Approximate values: calculated results with some random noise added.

For the binding energy of the complex for neutral pair from neutral constituents (> 0 is attractive) of the S-Te pair (SSi–TeSi) in diamond cubic silicon, approximate HSE06 yields about 2.28 eV.
The approximate HSE06 data give the binding energy of the complex for neutral pair from neutral constituents (> 0 is attractive) for the F-Mg pair (FO–MgZn) in IGZO (P2/m, No. 10, ordered alloy phase) as 0.2 eV.
The predicted binding energy of the complex for neutral pair from neutral constituents (> 0 is attractive) for the Ga-P pair (GaCd–PTe) in zincblende cadmium telluride (F-43m, No. 216), using approximate HSE06, is about 2.32 eV.
Note that the approximate HSE06 binding energy of the complex for neutral pair from neutral constituents (> 0 is attractive) for the N-W pair (NO–WHf) in HZO (Pc, No. 7, ordered alloy phase) (remark: a level of N_O–W_Hf may be missing) is about 2.7 eV.
The approximate HSE06 result for the binding energy of the complex for neutral pair from neutral constituents (> 0 is attractive) of N on O's site next to W on In's site in InGaZnO4 (P2/m, an ordered alloy) is 1.73 eV.
Turning to the Se-vacancy pair (SeAs–VGa) in ZB gallium arsenide (remark: v_Ga can rearrange into a lower defect), the approximate HSE06 binding energy of the complex for neutral pair from neutral constituents (> 0 is attractive) amounts to about 1.74 eV.
Approximate HSE06 predicts the binding energy of the complex for neutral pair from neutral constituents (> 0 is attractive) for the Be-Se pair (BeIn–SeP) in zincblende indium phosphide (F-43m, No. 216) to be about 1.52 eV.
Estimated binding energy of the complex for neutral pair from neutral constituents (> 0 is attractive) for C on N's site next to interstitial F in wurtzite GaN (P63mc) (remark: C_N–F_i can rearrange into a lower defect; F_i can rearrange into a lower defect) (approximate HSE06): about 2.37 eV.
According to approximate HSE06, the binding energy of the complex for neutral pair from neutral constituents (> 0 is attractive) for the Sb-Sb pair (SbSi–SbSi) in diamond cubic silicon equals about 0.17 eV.
Entry for the Al-In pair (AlGa–InGa) in β-gallium(III) oxide (C2/m, No. 12): approximate HSE06 binding energy of the complex for neutral pair from neutral constituents (> 0 is attractive) = -0.07 eV.
Property: binding energy of the complex for neutral pair from neutral constituents (> 0 is attractive); system: the Zn-Ga pair (Zn_{Ga}–Ga_{i}) in β-gallium(III) oxide; approximate HSE06 value: 3.84 eV.
The binding energy of the complex for neutral pair from neutral constituents (> 0 is attractive) obtained with approximate HSE06 for F on O's site next to F on O's site in alpha-SnO (P4/nmm) is about -0.06 eV.
For reference, the approximate HSE06 binding energy of the complex for neutral pair from neutral constituents (> 0 is attractive) for the Si-O pair (Si_{Hf}–O_{i}) in HZO (Pc, No. 7, ordered alloy phase) is 1.26 eV.
For the B-Si pair (BC–SiC) in carbon (Fd-3m, No. 227), we find the approximate HSE06 binding energy of the complex for neutral pair from neutral constituents (> 0 is attractive) to be 0.5 eV.
In approximate HSE06, the binding energy of the complex for neutral pair from neutral constituents (> 0 is attractive) associated with the O-H pair (O_{As}–H_{i}) in zincblende gallium arsenide is about 1.85 eV.
Approximate HSE06 | the S-Zr pair (SO–ZrHf) in monoclinic hafnia | binding energy of the complex for neutral pair from neutral constituents (> 0 is attractive) | -0.13 eV
